Learned estimates of DFT results for materials that may not exist (not calculations):

According to ML-r²SCAN, Mg4Pt2PdAu [R-3m] has a plasma energy of 7.13 eV. At the ML-r²SCAN+rVV10 level, Fr₃BiI₄Br₂ [C2] shows an estimated band gap of 3.07 eV. According to ML-r²SCAN, Bi4Ti9O18 [Pmmm] has an estimated band gap of 0.00 eV. According to ML-r²SCAN, Y2C12Ge [P-3m1] has a shear elastic modulus of 87 GPa. At the ML-r²SCAN level, an amorphous SiO₂/HfO₂ gate stack with 75% P–25% Eu oxide dipole layer (remark: a learned potential made the glass; this method failed a lab check; the HfO2 is largely crystalline) shows a gate threshold voltage shift of -0.468 V. At the ML-r²SCAN level, NiIrSb₂ [Pmn2₁] shows a B_0 of 146 GPa. According to ML-HSE06+SOC, the Hg₀.₁₂₅Cd₀.₈₇₅S₀.₁₂₅Te₀.₈₇₅/Cd₀.₃₇₅Mg₀.₆₂₅S₀.₃₇₅Te₀.₆₂₅ interface on a (001) CdTe substrate (remark: this method failed a lab check) has a valence band step from Cd₀.₃₇₅Mg₀.₆₂₅S₀.₃₇₅Te₀.₆₂₅ to Hg₀.₁₂₅Cd₀.₈₇₅S₀.₁₂₅Te₀.₈₇₅ of 0.41 eV. At the ML-r²SCAN level, Cr2BiMgO6 [Fm-3m] shows a shear elastic modulus of 98 GPa. According to ML-r²SCAN, the neutral O vacancy (VO) in MgTa₂O₆ [P3̄1m] (under oxygen-rich conditions) has an E_form of 6.46 eV. At the ML-HSE level, Cr substituting for Ge (CrGe) in GeS₂ [I4₁/acd] (remark: further charges may be stable) shows a (0/-) CTL above the VBM of 1.68 eV. According to ML-r²SCAN, Mg in W at 500 K has a segregation free energy at grain boundaries (ΔF_seg) of -0.80 eV. According to ML-r²SCAN, BaDy₂Cu₂SnGeS₉ [Pc] (at 300 kelvin) has a κ_lat without phonon-isotope scattering of 0.88 W/mK. According to ML-r²SCAN+rVV10, K3AlBr6 [P21/c] has an estimated band gap of 4.41 eV. At the ML-r²SCAN+rVV10 with HSE06 band edges level, Br substituting for Se (BrSe) in GaSe [P6₃/mmc] (at the chemical potential limit most favorable to the defect) (remark: further charges may be stable) shows a formation energy for E_F in the middle of the band gap of 1.10 eV. According to ML-r²SCAN+rVV10 with HSE06 band edges, Ti(0001) on LiF(001) (rock salt structure) has an n-type SBH of 4.61 eV. According to ML-r²SCAN, quasi-harmonic to first order, half-Heusler LiGaSi has an average linear CTE at 300 K (r2SCAN) of 14.3 ppm/°C. According to ML-r²SCAN, AgAl3Sb2Te2 [Fmm2] has a B_0 of 50.7 GPa. According to ML-r²SCAN, Hf₅Sb₄(100) [Cmmm] has a surface energy per unit area of 0.78 J m⁻². According to ML-r²SCAN, Ca₄Pr₆Zn₃Cu₂ [Amm2] (remark: 4f levels left out) has an estimated band gap of 0.00 eV. According to ML-r²SCAN+rVV10, amorphous S37Y36P27 oxide (remark: a learned potential made the glass) has an energy of formation from the elements of -2.76 eV per atom. At the ML model of a dielectric-dependent hybrid+SOC level, the β-Ga₂O₃/β-Ga₀.₇₅Al₁.₂₅O₃ interface on a (001) β-AlGaO₃ substrate (remark: this method failed a lab check) shows a valence band step from β-Al₁.₂₅Ga₀.₇₅O₃ to β-Ga₂O₃ of 0.20 eV. At the ML-r²SCAN level, a single titanium impurity atom in Cu [Fm3̄m] shows a dissolution energy from the elemental solute of 0.26 eV. At the ML-r²SCAN+rVV10 level, the (001) surface of TaOI2Br [Cm] shows an ionization potential (IP) of 6.24 eV. According to ML-r²SCAN+rVV10, Ta₃N₅(011) covered by Pt(001) (remark: this method failed a lab check) has a work of separation W_sep of 2.09 J m⁻². At the ML model of the study of a defect (r²SCAN+rVV10, against HSE06's band edges) level, Ni substituting for Zr (NiZr) in ZrSnO₃ [R3̄] (remark: further charges may be stable) shows a defect formation energy (DFE) with E_F at the center of the band gap, under defect-favoring growth conditions of 0.95 eV. According to ML-r²SCAN+rVV10, AcH2I [P-3m1] (remark: without LO-TO splitting) has a top zone-centre optical mode of 1181 1/cm. According to ML-rev-vdW-DF2, LiGa₆Sn₅As₁₁ [P3̄m1] has an estimated band gap of 0.00 eV. At the ML-r²SCAN level, Pt5AlS [P4/mmm] shows a resistivity ρ at 300 K of 47 μΩ·cm. According to ML-r²SCAN+rVV10, amorphous Sc71Y29 oxide (remark: a learned potential made the glass) has a density of 4.30 g/cm3. At the ML-r²SCAN+rVV10 level, amorphous Sn36Y15Se27Te22 (remark: a learned potential made the glass) shows a Young's modulus of 31.5 GPa. According to ML-r²SCAN, ScIn₅O₄(010) [Pmmm] has a surface energy per unit area of 0.24 J m⁻². At the ML-r²SCAN+rVV10 with HSE06 band edges level, LaOCl(001) covered by Ag(111) shows an n-type SBH of 1.64 eV.